Estimated by a model fitted to DFT

When Fm-3m Al(110) on P6/mmm LaCu2(0001) is calculated with surrogate r²SCAN+rVV10, the separation work is 2.68 J m⁻².

When the Zr₅Si₃ (101̄0)/Ni₃S₂ (101̄1) interface is calculated with surrogate r²SCAN+rVV10, the separation work is 3.31 J m⁻².

We ran surrogate r²SCAN+rVV10 on the ZrW₂ (100)/MgIn₂S₄ (100) interface (remark: this method failed a lab check: work of separation) and found that its separation work is 3.54 J m⁻².

When the WTe₂ (001)/CaIn₂P₂ (0001) interface is calculated with surrogate r²SCAN+rVV10 (remark: this method failed a lab check: work of separation), the separation work is 0.81 J m⁻².

We ran surrogate r²SCAN+rVV10 on the V₃Ge (110)/Ta₄N₅ (001) interface and found that its separation work is 4.19 J m⁻².

When Mo (110) on B-terminated aluminium diboride-structured ScB₂ (0001) is calculated with surrogate r²SCAN+rVV10 (remark: this method has passed no lab check, and failed one on pairs that react), the ideal work of separation (W_sep) is 6.11 J m⁻².

When the ZrNi₃ (101̄0)/Sn (100) interface is calculated with surrogate r²SCAN+rVV10, the separation work is 2.89 J m⁻².

When the Nb₃Au (100)/NaBr (100) interface is calculated with surrogate r²SCAN+rVV10 (remark: this method failed a lab check: work of separation), the separation work is 0.69 J m⁻².

When Fm-3m Cu(100) on I4/mmm Ba2SnO4(001) is calculated with surrogate r²SCAN+rVV10 (remark: this method failed a lab check: work of separation), the separation work is 0.75 J m⁻².

We ran surrogate r²SCAN+rVV10 on Fd-3m LaRh2(111) on Fm-3m Pt(100) and found that its separation work is 3.94 J m⁻².

When the Cu₃Al (100)/YbIn (111) interface is calculated with surrogate r²SCAN+rVV10, the separation work is 2.41 J m⁻².

We ran surrogate r²SCAN+rVV10 on the BaNbO₃ (100)/BaO (100) interface (remark: this method failed a lab check: work of separation) and found that its separation work is 2.77 J m⁻².

We ran surrogate r²SCAN+rVV10 on the CaCN₂ (011̄2)/tetragonal ZrO₂ (100) interface and found that its separation work is 1.88 J m⁻².

We ran surrogate r²SCAN+rVV10 on the MgAg (100)/CoGa (110) interface and found that its separation work is 2.17 J m⁻².

We ran surrogate r²SCAN+rVV10 on the PaN (100)/SiC₂N₄ (100) interface (remark: this method failed a lab check: work of separation) and found that its separation work is 2.44 J m⁻².

We ran surrogate r²SCAN+rVV10 on the TaB (010)/CoSi₂ (110) interface and found that its separation work is 4.87 J m⁻².

We ran surrogate r²SCAN+rVV10 on Pb (001) on Ti-terminated 312 MAX-structured Ti₃SiC₂ (0001) (remark: this method has passed no lab check, and failed one on pairs that react) and found that its ideal work of separation (W_sep) is 2.49 J m⁻².

We ran surrogate r²SCAN+rVV10 on the ScB₁₂ (110)/YB₁₂ (110) interface and found that its separation work is 6.25 J m⁻².

When the PtP₂ (110)/BaSnO₃ (110) interface is calculated with surrogate r²SCAN+rVV10, the separation work is 1.93 J m⁻².

When P63/mmc Mg(10-11) on Pm-3m SrHg(110) is calculated with surrogate r²SCAN+rVV10, the separation work is 1.26 J m⁻².

We ran surrogate r²SCAN+rVV10 on the TaO₂ (110)/Sn (101) interface and found that its separation work is 0.97 J m⁻².

We ran surrogate r²SCAN+rVV10 on the TaB (111)/ZnGeAs₂ (100) interface (remark: this method failed a lab check: work of separation) and found that its separation work is 2.2 J m⁻².

When the Ag₃PO₄ (110)/Cu₃TaTe₄ (110) interface is calculated with surrogate r²SCAN+rVV10, the separation work is 1.02 J m⁻².

We ran surrogate r²SCAN+rVV10 on I4/mcm CuAl2(101) on P63/mmc Cr2AlC(0001) and found that its separation work is 4.08 J m⁻².